Estimated by a model fitted to DFT

hexagonal Cd(0001) on top of M'-GdTaO4(001); ML-predicted r²SCAN+rVV10 (remark: this method failed a lab check: work of separation); work of separation W_sep: 0.47 J m⁻²
β′-TaRu(110) on top of hexagonal MgB2(0001); ML-predicted r²SCAN+rVV10; work of separation W_sep: 6.12 J m⁻²